compound, theory, remark, result
Zr2Ni on GaN(0001), ML-r2SCAN with HSE06 band edges, this method failed a lab check, n-SBH 0.7 eV
largely disordered LaTc/a-HfO2, ML-r²SCAN, a learned potential made the glass, unrelaxed work of separation 3.4 J/m2